Predictions of a model fitted to DFT for known or invented materials:

At the ML-hybrid DFT (HSE06) level, TlGaCl6 in P21212 shows an estimated electronic band gap of 2.7 eV.
At the ML-hybrid DFT (HSE06) level, rhombohedral FeZnAl₂Sb₂Te₂ in R3m shows an estimated electronic band gap of 1.4 eV.